Values estimated by a neural network for materials that may not exist (not simulated directly):

Cd3BeSe4 (Pmn2_1) was studied in ML-r²SCAN+rVV10 (remark: without LO-TO splitting), where its highest phonon wavenumber at q = 0 (without LO–TO splitting) equals 458 1/cm.
Within ML-r²SCAN, ordered Ba0.5Sr1.5Si (Pmc2_1) (remark: without LO-TO splitting) is found to have a highest phonon wavenumber at q = 0 (without LO–TO splitting) of 219 1/cm.
Within ML-r²SCAN, Cu2Pb(IO3)6 (R-3) (remark: without LO-TO splitting) is found to have a highest phonon wavenumber at q = 0 (without LO–TO splitting) of 794 1/cm.
Within ML-r²SCAN, SrNiTeO5 (C2/c) (remark: without LO-TO splitting) is found to have a highest phonon wavenumber at q = 0 (without LO–TO splitting) of 765 1/cm.